Approximate values: calculated results with some random noise added.

For reference, the approximate r²SCAN+rVV10 with HSE06 band edges valence band offset of ZnSe with respect to AlP for F-43m ZnSe(110) on F-43m AlP(110) is about 0.30 eV.
Approximate r²SCAN+rVV10 with HSE06 band edges | tetragonal AlInAs<sub>2</sub>(001) [zincblende (100)] covered by orthorhombic LaAsTe(001) | valence band offset of LaAsTe with respect to AlInAs<sub>2</sub> | -0.36 eV
The predicted valence band offset of BeO with respect to AlSb for zinc-blende aluminum antimonide (110) covered by hexagonal beryllium oxide (11-20), using approximate r²SCAN+rVV10 with HSE06 band edges, is about -4.52 eV.
For trigonal selenium(10-10) covered by tetragonal BaHfN<sub>2</sub>(001), the valence band offset of BaHfN<sub>2</sub> with respect to Se at the approximate r²SCAN+rVV10 with HSE06 band edges level of theory is about 0.4 eV.
Note on α-BaCu<sub>2</sub>S<sub>2</sub>(001) covered by rhombohedral LaCuO<sub>2</sub>(01-12): valence band offset of LaCuO<sub>2</sub> with respect to BaCu<sub>2</sub>S<sub>2</sub> with approximate r²SCAN+rVV10 with HSE06 band edges is about -0.65 eV.
[approximate r²SCAN+rVV10 with HSE06 band edges] The valence band offset of MgGeAs<sub>2</sub> with respect to MoO<sub>3</sub> for I-42d MgGeAs2(001) on Pnma MoO3(100) is about 2.65 eV.
Approximate r²SCAN+rVV10 with HSE06 band edges predicts the valence band offset of Gd<sub>2</sub>Ti<sub>2</sub>O<sub>7</sub> with respect to MgSiN<sub>2</sub> for Fd-3m Gd2Ti2O7(100) on Pna21 MgSiN2(010) (remark: 4f levels left out) to be about -2.3 eV.
Result for C2221 Y3TaO7(010) on P4/nmm WO3(001), approximate r²SCAN+rVV10 with HSE06 band edges level, valence band offset of Y<sub>3</sub>TaO<sub>7</sub> with respect to WO<sub>3</sub>: 1.2 eV.
